Q: What does ML-DFT-r2SCAN give for BaLaF5 (P4/mmm) (at 300 K)?
A: The isotopically pure lattice thermal conductivity is 2.63 W m⁻¹ K⁻¹.

Q: What does ML-DFT-r2SCAN give for Ca2Ta2O7 (Fd-3m)?
A: The lattice contribution to the thermal conductivity at 300 K (directional average, single isotope per element, r2SCAN + BTE) is 3.6 W m⁻¹ K⁻¹.